Surrogate-model predictions

Within ML-estimated r2SCAN+rVV10, B2 TmTl(100) grown on cubic LaPd3(100) is found to have a work of interfacial separation of 3.58 J/m2.
Within ML-estimated r2SCAN+rVV10, B3 BeTe(110) grown on tetragonal AgLaOS(001) is found to have a work of interfacial separation of 0.64 J/m2.
Within ML-estimated r2SCAN+rVV10, cubic PdCu3(111) grown on cubic Fe(100) is found to have a work of interfacial separation of 3.15 J/m2.
cubic LaMg2(111) grown on 1T-PtTe2(0001) was studied in ML-estimated r2SCAN+rVV10, where its work of interfacial separation equals 1.62 J/m2.
bct In(110) grown on hexagonal InGaO3(0001) was studied in ML-estimated r2SCAN+rVV10 (remark: this method failed a lab check: work of separation), where its work of interfacial separation equals 1.14 J/m2.
γ-Ni(111) grown on cubic ZrC(100) was studied in ML-estimated r2SCAN+rVV10, where its work of interfacial separation equals 2.87 J/m2.
Within ML-estimated r2SCAN+rVV10, orthorhombic Sb2Se3(100) grown on rhombohedral NaInS2(10-14) is found to have a work of interfacial separation of 0.29 J/m2.
Within ML-estimated r2SCAN+rVV10, 3C-Ag(110) grown on monoclinic CoGe(100) is found to have a work of interfacial separation of 2.02 J/m2.
Within ML-estimated r2SCAN+rVV10, a film of Cu3Au(111) on α-MoB-type WB(110) (remark: this method has passed no lab check, and failed one on pairs that react) is found to have a work of separation (WoS) of 2.94 J/m2.
Within ML-estimated r2SCAN+rVV10, I4/mcm Cr5B3(001) on I4/mmm NbGa3(001) is found to have a work of interfacial separation of 5.74 J/m2.
hexagonal V2AlC(10-10) grown on zircon-type TaBO4(110) was studied in ML-estimated r2SCAN+rVV10 (remark: this method failed a lab check: work of separation), where its work of interfacial separation equals 1.61 J/m2.
tetragonal Ta4N5(001) grown on anti-K2NiF4-type Ca4Bi2O(001) was studied in ML-estimated r2SCAN+rVV10 (remark: this method failed a lab check: work of separation), where its work of interfacial separation equals 1.59 J/m2.
tetragonal Mo5Si3(100) grown on monoclinic Sc2Si2O7(010) was studied in ML-estimated r2SCAN+rVV10 (remark: this method failed a lab check: work of separation), where its work of interfacial separation equals 1.87 J/m2.
monoclinic MoTe2(001) grown on cubic GaN(110) was studied in ML-estimated r2SCAN+rVV10 (remark: this method failed a lab check: work of separation), where its work of interfacial separation equals 0.45 J/m2.
Within ML-estimated r2SCAN+rVV10, P6/mmm BaAg5(0001) on P63/mmc Ti2AlC(0001) is found to have a work of interfacial separation of 3.09 J/m2.
orthorhombic BiTi8O7(010) grown on orthorhombic Ir2Si(100) was studied in ML-estimated r2SCAN+rVV10, where its work of interfacial separation equals 3.38 J/m2.
Within ML-estimated r2SCAN+rVV10, monoclinic Cu2SiS3(010) grown on cubic BaZrO3(110) is found to have a work of interfacial separation of 1.51 J/m2.
hexagonal YCu5(10-10) grown on ε-Ni3N(11-21) was studied in ML-estimated r2SCAN+rVV10, where its work of interfacial separation equals 3.72 J/m2.
orthorhombic PdGe(011) grown on trigonal La2O3(01-11) was studied in ML-estimated r2SCAN+rVV10 (remark: this method failed a lab check: work of separation), where its work of interfacial separation equals 1.04 J/m2.
Within ML-estimated r2SCAN+rVV10, R-3m B13C2(01-12) on Fm-3m CoSi2(110) is found to have a work of interfacial separation of 4.13 J/m2.
Within ML-estimated r2SCAN+rVV10, monoclinic Nb2Se(001) grown on tetragonal Ag4SiO4(111) (remark: this method failed a lab check: work of separation) is found to have a work of interfacial separation of 1.45 J/m2.
Fm-3m NbC(100) on P-421m BaSe3(001) was studied in ML-estimated r2SCAN+rVV10 (remark: this method failed a lab check: work of separation), where its work of interfacial separation equals 1.02 J/m2.
Within ML-estimated r2SCAN+rVV10, P63/mcm Hf5Ge3(0001) on P-3m1 Ti2O(0001) is found to have a work of interfacial separation of 3.93 J/m2.
Within ML-estimated r2SCAN+rVV10, P-3m1 PtTe2(0001) on Pm-3m HoHg(111) is found to have a work of interfacial separation of 1.95 J/m2.